Machine-learning estimates for possibly hypothetical materials (not calculations):

1. hexagonal Hf2Mn3Si (hafnium manganese silicide) [P6_3/mmc, #194]: ML-DFT (PBEsol) magnetic moment per atom 0.00 μ_B/atom
2. triclinic CsSnS3 (cesium tin sulfide) [P-1, #2]: ML-r2SCAN + SOC valence-band spin-splitting constant 0.000 eV Å
3. orthorhombic CuSbOSe [Aem2, #39]: ML-r2SCAN meta-GGA bandgap (r2SCAN, SOC not included) 0.8 eV
4. Sr4PbO5 [I4]: ML-r2SCAN meta-GGA me*[001] 0.6 mₑ
5. Pnma TiB(001) on F-43m CdS(100): ML-r2SCAN+rVV10 with HSE06 band edges (remark: this method failed a lab check) p-type Schottky barrier 1.8 eV
6. Hf4WC5 [Cm]: ML-r2SCAN meta-GGA C44 208 GPa
7. monoclinic Y6Ni2Te8As7Se [P2_1/m, #11]: ML-r2SCAN+rVV10 density 6.5 g/cm^3
8. HfTiTaOx glass (Hf:Ti:Ta = 64:27:9): ML-r2SCAN with HSE06's shift (remark: a learned potential made the glass; this method failed a lab check) real part of the refractive index at 633 nm 2.18
9. TeNbOx glass (Te:Nb = 65:35): ML-r2SCAN+rVV10 (remark: a learned potential made the glass) mean coordination of the cations 4.6
10. cubic intermetallic Y4CuGa12 [Im-3m, #229]: ML-r2SCAN meta-GGA Poisson ratio 0.26
11. monoclinic Ca2TiSe4 (calcium titanium selenide) [P2_1, #4], (010)-oriented surface: ML-r2SCAN+rVV10 predicted band gap at the surface 1.6 eV
12. film of tetragonal YSi2(001) on monoclinic Lu2WO6(100): ML-r2SCAN+rVV10 minimum distance across the interface d_min 1.7 Å